Estimates, from a fitted model

Columns: ML-estimated enthalpy of formation [eV/atom]; ML-estimated average atomic volume [Å³]; ML-estimated Young's modulus [GPa]; ML-estimated highest zone-centre phonon frequency [wavenumbers]; ML-estimated Debye temperature θ_D [K]
FeO13Ti6: -3.09, 11.0, 207, 823, 639
Ni2Ge: -0.31, 11.6, 135, 288, 339
CdSeO4: -1.09, 13.4, 71, 895, 308
CaO2: -2.26, 12.2, 138, 897, 556
BiAg6F9: -1.43, 14.9, 34.7, 425, 183
TiNa2S3: -1.47, 21, 48.8, 406, 301
Cr2RuN4: -0.31, 9.8, 283, 764, 590
Co0.5Fe0.5As2.92: -0.22, 17.0, 206, 348, 408
Fe5O10P2: -2.00, 11.2, 122, 1076, 473
Br3CsZn: -1.60, 35, 15.6, 230, 120
KBH2CO5: -1.83, 10.9, 42.9, 2974, 397
YbSbS4: -0.98, 23, 48.2, 390, 225
TiCd3: -0.05, 19.7, 88, 201, 240
Ag3Se2: -0.11, 22, 37.6, 200, 161
Fe2CaS4: -1.03, 20, 54, 410, 293
Zn3SrSnN6O21: -0.90, 12.9, 37.1, 1471, 295